Zn7In2Ga9Ag5 (Cmmm, No. 65); ML-r²SCAN; resistivity–mean free path product (ρλ) 12.7 ×10⁻¹⁶ Ω m²